{"compound": "intermetallic Ba3RhPd", "space_group": "P21/m", "method": "ML-r2SCAN", "remark": "without LO-TO splitting", "ω_max(Γ) [cm^-1]": 148}
{"compound": "strontium yttrium aluminum oxide Sr3YAlO6", "space_group": "R-3c", "method": "ML-r2SCAN", "remark": "without LO-TO splitting", "ω_max(Γ) [cm^-1]": 641}
{"compound": "Co3N2O10Se2", "space_group": "C2/m", "method": "ML-r2SCAN+U", "remark": "without LO-TO splitting", "ω_max(Γ) [cm^-1]": 1519}
{"compound": "NiCaSrTeO6", "space_group": "P21", "method": "ML-r2SCAN+U", "remark": "without LO-TO splitting", "ω_max(Γ) [cm^-1]": 750}
{"compound": "strontium calcium lanthanum oxide SrCaLa2O5", "space_group": "Cc", "method": "ML-HSE06", "remark": "without LO-TO splitting", "ω_max(Γ) [cm^-1]": 547}
{"compound": "NH4Ru(As2O4)2·H2O", "space_group": "P2/c", "method": "ML-r2SCAN+rVV10", "remark": "without LO-TO splitting", "ω_max(Γ) [cm^-1]": 3497}
{"compound": "cubic sodium niobate", "method": "ML-B3LYP", "remark": "without LO-TO splitting", "ω_max(Γ) [cm^-1]": 567}
{"compound": "Ca2Y2PS2N", "space_group": "C2/c", "method": "ML-r2SCAN", "remark": "without LO-TO splitting", "ω_max(Γ) [cm^-1]": 487}
{"compound": "LiSbTe2", "space_group": "I41/amd", "method": "ML-r2SCAN+rVV10", "remark": "without LO-TO splitting", "ω_max(Γ) [cm^-1]": 209}
{"compound": "hafnium(IV) nitride", "space_group": "R-3", "method": "ML-r2SCAN", "remark": "without LO-TO splitting", "ω_max(Γ) [cm^-1]": 757}
{"compound": "rubidium zinc palladium oxide Rb2ZnPd2O6", "space_group": "C2/m", "method": "ML-r2SCAN", "remark": "without LO-TO splitting", "ω_max(Γ) [cm^-1]": 566}
{"compound": "Co2AgSbSe4", "space_group": "I-42m", "method": "ML-r2SCAN", "remark": "without LO-TO splitting", "ω_max(Γ) [cm^-1]": 227}
{"compound": "scandium platinum nitride Sc3PtN", "space_group": "Pm-3m", "method": "ML-r2SCAN", "remark": "without LO-TO splitting", "ω_max(Γ) [cm^-1]": 477}
{"compound": "ZnNpO4H", "space_group": "Cc", "method": "ML-r2SCAN+rVV10", "remark": "without LO-TO splitting", "ω_max(Γ) [cm^-1]": 3226}
{"compound": "sodium ytterbium fluoride NaYbF4", "space_group": "I41/a", "method": "ML-r2SCAN", "remark": "without LO-TO splitting", "ω_max(Γ) [cm^-1]": 452}
{"compound": "Sr2InIrO6", "space_group": "P21/c", "method": "ML-r2SCAN", "remark": "without LO-TO splitting", "ω_max(Γ) [cm^-1]": 742}
{"compound": "Bi7YSi8O28", "space_group": "C2", "method": "ML-r2SCAN", "remark": "without LO-TO splitting", "ω_max(Γ) [cm^-1]": 1067}
{"compound": "Gd3Sc2In2BO12", "space_group": "C2/c", "method": "ML-r2SCAN+U", "remark": "without LO-TO splitting", "ω_max(Γ) [cm^-1]": 945}
{"compound": "FeBa2O3F", "space_group": "Pc", "method": "ML-r2SCAN", "remark": "without LO-TO splitting", "ω_max(Γ) [cm^-1]": 639}
{"compound": "bismuth copper oxide BiCu4O3", "space_group": "P21/c", "method": "ML-HSE06", "remark": "without LO-TO splitting", "ω_max(Γ) [cm^-1]": 631}
{"compound": "copper pyrophosphate", "space_group": "P21/c", "method": "ML-r2SCAN+U", "remark": "without LO-TO splitting", "ω_max(Γ) [cm^-1]": 1241}
{"compound": "strontium hydroxide", "space_group": "P-3m1", "method": "ML-r2SCAN+U+rVV10", "remark": "without LO-TO splitting", "ω_max(Γ) [cm^-1]": 3775}
{"compound": "SrCu2Ga", "space_group": "R-3m", "method": "ML-r2SCAN", "remark": "without LO-TO splitting", "ω_max(Γ) [cm^-1]": 228}
{"compound": "bismuth orthoborate", "space_group": "R-3c", "method": "ML-HSE06", "remark": "without LO-TO splitting", "ω_max(Γ) [cm^-1]": 1228}